Calculated results with some random noise added

We ran approximate hybrid DFT (HSE06) on interstitial H next to interstitial H in 4H-SiC (P63mc) and found that its Eb (energy released on pairing) for H_i^{1-} + H_i^{1+} -> (H_i-H_i)^{0} is 1.4 eV.
When C on P's site next to interstitial H in zinc-blende InP (F-43m) is calculated with approximate hybrid DFT (HSE06), the Eb (energy released on pairing) for Fermi energy at the conduction band edge is 1.21 eV.
When a silicon–arsenic defect pair (Si_Ga–As_N) in wurtzite GaN (P6_3mc) is calculated with approximate hybrid DFT (HSE06), the Eb (energy released on pairing) for neutral defects is -0.4 eV.
When a vacancy–magnesium defect pair (V_Ga–Mg_Ga) in cubic GaP is calculated with approximate hybrid DFT (HSE06) (remark: Mg_Ga–v_Ga can rearrange into a lower defect; v_Ga can rearrange into a lower defect), the Eb (energy released on pairing) for Fermi energy at mid-gap is -0.28 eV.
We ran approximate hybrid DFT (HSE06) on a titanium–lithium defect pair (Ti_Al–Li_Al) in w-AlN and found that its Eb (energy released on pairing) for Fermi energy at the conduction band edge is -0.32 eV.
When a gallium–carbon defect pair (Ga_Al–C_O) in α-Al2O3 (R-3c) is calculated with approximate hybrid DFT (HSE06), the Eb (energy released on pairing) for C_O^{0} + Ga_Al^{0} -> (C_O-Ga_Al)^{0} is 0.15 eV.
We ran approximate hybrid DFT (HSE06) on a nitrogen–fluorine defect pair (N_O–F_O) in bixbyite In2O3 and found that its Eb (energy released on pairing) for F_O^{1+} + N_O^{0} -> (F_O-N_O)^{1+} is 0.2 eV.
When a nitrogen–chlorine defect pair (N_Te–Cl_Te) in zinc-blende ZnTe is calculated with approximate hybrid DFT (HSE06) (remark: the host may rearrange around Cl_Te–N_Te(-2); the host may rearrange around Cl_Te(-1)), the Eb (energy released on pairing) for Cl_Te^{1-} + N_Te^{1-} -> (Cl_Te-N_Te)^{2-} is -0.4 eV.
When Zr on Sc's site next to interstitial H in cubic Sc2O3 (Ia-3) is calculated with approximate hybrid DFT (HSE06), the Eb (energy released on pairing) for Zr_Sc^{1+} + H_i^{1+} -> (Zr_Sc-H_i)^{2+} is -0.46 eV.
We ran approximate hybrid DFT (HSE06) on a vacancy–yttrium defect pair (V_O–Y_Hf) in HfZrO4 (Pc) (an ordered alloy) and found that its Eb (energy released on pairing) for Y_Hf^{1-} + V_O^{2+} -> (Y_Hf-V_O)^{1+} is 0.39 eV.
We ran approximate hybrid DFT (HSE06) on an oxygen–carbon defect pair (O_i–C_Si) in diamond cubic Si and found that its Eb (energy released on pairing) for Fermi energy at mid-gap is 0.58 eV.
We ran approximate hybrid DFT (HSE06) on Nb on Hf's site next to a vacancy of O in monoclinic HfO2 (P21/c) and found that its Eb (energy released on pairing) for Fermi energy at mid-gap is -0.47 eV.
We ran approximate hybrid DFT (HSE06) on a vacancy of O next to a vacancy of Si in HfSiO4 (I41/amd) (remark: the host may rearrange around v_O–v_Si(-4); v_O–v_Si(-4) may not be converged; v_O–v_Si can rearrange into a lower defect; v_Si(-4) may not be converged; v_Si can rearrange into a lower defect) and found that its Eb (energy released on pairing) for V_O^{0} + V_Si^{4-} -> (V_O-V_Si)^{4-} is -0.49 eV.
We ran approximate hybrid DFT (HSE06) on a magnesium–aluminum defect pair (Mg_Si–Al_Si) in quartz (SiO2) (P3_221) and found that its Eb (energy released on pairing) for Al_Si^{1-} + Mg_Si^{1-} -> (Al_Si-Mg_Si)^{2-} is -0.43 eV.
We ran approximate hybrid DFT (HSE06) on a silicon–indium defect pair (Si_Zn–In_Zn) in wurtzite ZnO and found that its Eb (energy released on pairing) for In_Zn^{1+} + Si_Zn^{2+} -> (In_Zn-Si_Zn)^{3+} is -0.99 eV.
When a vacancy–vacancy defect pair (V_Mg–V_Mg) in MgO (Fm-3m) is calculated with approximate hybrid DFT (HSE06) (remark: v_Mg–v_Mg(-4) may not be converged), the Eb (energy released on pairing) for V_Mg^{2-} + V_Mg^{2-} -> (V_Mg-V_Mg)^{4-} is -1.89 eV.